Read every value below as a machine-learned estimate of what the stated method would give, not as a calculation or measurement. Some random noise has been added.

The entry for substitutional P on the Si site at an interface site in the TiIr (relaxed from COD 1523519)/Si(001) stack (remark: an idealized interface) records the estimated r2SCAN dopant segregation energy as -0.6 eV.
The estimated r2SCAN data give the bulk-to-interface segregation energy for one Co atom in an interstitial position at the interface that SiGe(001) forms with NiGa (remark: an idealized interface) as -2.2 eV.
The estimated r2SCAN result for the segregation energy per dopant atom of interstitial H where Er5Si3 meets Ge(111) (remark: an idealized interface) is about -1.63 eV.
Estimated r2SCAN | substitutional Te located at the Si(110)/ErSi (CrB type) boundary (remark: an idealized interface) | interface segregation energy (lowest-energy interface site minus semiconductor bulk site) | -1.8 eV
For a system consisting of a single C atom replacing Si at the Sr5Si3/SiGe(001) interface (remark: an idealized interface), the estimated r2SCAN bulk-to-interface transfer energy (dopant energy at the best interface site minus that in the semiconductor) is -0.3 eV.
Checked the estimated r2SCAN interfacial segregation energy (energy at the preferred interface site, taking the semiconductor interior as zero) for an extra Pt atom between lattice sites at the junction of amorphous Ga0.9Al0.1O1.5 and Si(001) (remark: an idealized interface; a learned potential made the glass) and got about -0.4 eV.
We report the estimated r2SCAN segregation energy for an extra Zr atom between lattice sites placed at the Pt2Si-on-SiGe(110) interface (remark: an idealized interface) as about -2.3 eV.
The table lists the estimated r2SCAN segregation energy for substitutional P at the interface between amorphous Sc0.8Y0.2O1.5 and Si(001) (remark: an idealized interface; a learned potential made the glass) as about -0.7 eV.
With exchange and correlation described by estimated r2SCAN, the best-site segregation energy (interface minus semiconductor interior) for an extra H atom between lattice sites at the amorphous CaO/Si(001) interface (remark: an idealized interface; a learned potential made the glass) is about -1.0 eV.
Checked the estimated r2SCAN bulk-to-interface segregation energy for an interface between amorphous Y2O3 and Si(001) containing O at an interstitial site (remark: an idealized interface; a learned potential made the glass) and got about -1.4 eV.
Property: interface segregation energy; system: an interface between amorphous Y0.6B0.4O1.5 and Si(001) containing the C-on-Si substitution (remark: an idealized interface; a learned potential made the glass); estimated r2SCAN value: -2.0 eV.
For the YAu (relaxed from COD 1510318)/Si(110) heterointerface hosting substitutional Be (remark: an idealized interface), the solute segregation energy (energy with the dopant at its preferred interface site less that with it in the semiconductor) at the estimated r2SCAN level of theory is -2.04 eV.
